Machine-learning estimates, not calculations

At the ML-r²SCAN+rVV10 level, the Im-3m Fe(111)/P4/mbm Nb3B2(111) interface shows a separation work of 4.7 J/m².
At the ML-r²SCAN+rVV10 level, P42/n Zr3Si(110) on P4/nmm SnO(001) (remark: this method failed a lab check: work of separation) shows a separation work of 2.1 J/m².
According to ML-r²SCAN+rVV10, P63/mmc Ti3Al(20-21) on R-3 CaSnF6(01-12) (remark: this method failed a lab check: work of separation) has a separation work of 2.6 J/m².
At the ML-r²SCAN+rVV10 level, the Fm-3m Ag(100)/Pmmn Ag3Sn(001) interface shows a separation work of 1.9 J/m².
According to ML-r²SCAN+rVV10, R3m MoS2(0001) on Fddd SrN6(113) has a separation work of 0.3 J/m².
At the ML-r²SCAN+rVV10 level, Im-3m W(100) on R-3 Mo3Te4(10-11) shows a separation work of 2.6 J/m².
At the ML-r²SCAN+rVV10 level, Cd(0001) on Sn-ended SrSnO3(010) (orthorhombic perovskite structure) (remark: this method failed a lab check: a work of adhesion's change between two substrates) shows an ideal work of separation (W_sep) of 1.1 J/m².
At the ML-r²SCAN+rVV10 level, the P4/mmm CoPt(001)/Im-3 IrP3(100) interface (remark: this method failed a lab check: work of separation) shows a separation work of 4.2 J/m².
At the ML-r²SCAN+rVV10 level, Ir(111) on MoC(10−11) (tungsten carbide structure) (remark: this method has passed no lab check, and failed one on pairs that react) shows an ideal work of separation (W_sep) of 4.5 J/m².
According to ML-r²SCAN+rVV10, Pa-3 CuS2(110) on Pbam Ru5Si3(110) has a separation work of 2.9 J/m².
At the ML-r²SCAN+rVV10 level, the Pbcn V2C(110)/Pm-3m ScAl3(111) interface shows a separation work of 3.4 J/m².
At the ML-r²SCAN+rVV10 level, the I4/mmm Pt2Si(101)/C2/c Bi2Se3O10(100) interface (remark: this method failed a lab check: work of separation) shows a separation work of 0.6 J/m².
According to ML-r²SCAN+rVV10, P63/mmc Nb2GaC(0001) on P42/n Hf3Ge(100) has a separation work of 4.1 J/m².
At the ML-r²SCAN+rVV10 level, the P42/mnm MgF2(110)/I41/amd HfSiO4(101) interface shows a separation work of 0.8 J/m².
At the ML-r²SCAN+rVV10 level, the R-3m RbTmS2(0001)/Fm-3m KI(110) interface shows a separation work of 0.3 J/m².
According to ML-r²SCAN+rVV10, the P6/mmm HfB2(10-11)/P63/mmc Zr(10-11) interface has a separation work of 4.2 J/m².
According to ML-r²SCAN+rVV10, the C2/m TiO(201)/P4/nmm SrHCl(001) interface (remark: this method failed a lab check: work of separation) has a separation work of 0.5 J/m².
At the ML-r²SCAN+rVV10 level, the P6/mmm TiB2(10-12)/R32 Ni3Se2(10-11) interface shows a separation work of 2.9 J/m².
At the ML-r²SCAN+rVV10 level, the Pm-3m VTc(111)/Pm-3m HoHg(100) interface shows a separation work of 3.7 J/m².
According to ML-r²SCAN+rVV10, the Sb(0001)/In2O3(11−20) (corundum structure) interface (remark: this method failed a lab check: a work of adhesion's change between two substrates) has an ideal work of separation (W_sep) of 0.5 J/m².
According to ML-r²SCAN+rVV10, the Pm-3m HoTl(110)/P4/mmm FePt(001) interface has a separation work of 3.6 J/m².
According to ML-r²SCAN+rVV10, the R-3 Mo3Te4(10-11)/Pcca BiGaO3(100) interface (remark: this method failed a lab check: work of separation) has a separation work of 0.5 J/m².
According to ML-r²SCAN+rVV10, P4/mcc NbTe4(100) on Fm-3m NaCl(110) (remark: this method failed a lab check: work of separation) has a separation work of 0.2 J/m².
According to ML-r²SCAN+rVV10, the Im-3m K(100)/Fm-3m NaBr(100) interface (remark: this method failed a lab check: work of separation) has a separation work of 0.2 J/m².
According to ML-r²SCAN+rVV10, P6/mmm NbB2(0001) on P41212 SiO2(101) (remark: this method failed a lab check: work of separation) has a separation work of 2.6 J/m².
According to ML-r²SCAN+rVV10, the P63/mmc WSe2(0001)/P-62m CaAgP(10-10) interface has a separation work of 0.6 J/m².
At the ML-r²SCAN+rVV10 level, I4/m Hf5Te4(110) on Fm-3m CaO(100) (remark: this method failed a lab check: work of separation) shows a separation work of 0.6 J/m².
According to ML-r²SCAN+rVV10, the C2/m Pt3Si(11-1)/Pm-3m TmMg(110) interface has a separation work of 4.1 J/m².
At the ML-r²SCAN+rVV10 level, the Fd-3m LaRh2(111)/R-3m PdCoO2(0001) interface shows a separation work of 4.2 J/m².
At the ML-r²SCAN+rVV10 level, Pm-3m FeNi3(110) on Cmc21 Si2N2O(110) (remark: this method failed a lab check: work of separation) shows a separation work of 2.2 J/m².
At the ML-r²SCAN+rVV10 level, the Fm-3m AcH2(111)/Fm-3m La(111) interface shows a separation work of 1.5 J/m².
At the ML-r²SCAN+rVV10 level, the Pm-3m PrMg(110)/F-43m ThNiSn(100) interface (remark: this method failed a lab check: work of separation) shows a separation work of 1.9 J/m².